Compound  Symmetry  Functional  Lowest plasmon [eV]
Na₂AuGeTe₄  I4̄2m  ML-r2SCAN  12.8
Hf4Ta3  P6/mmm  ML-r2SCAN  19.2
Zr₅TaC₅  C2/m  ML-r2SCAN  20.2
La₃Mg₂  R3̄c  ML-r2SCAN  10.2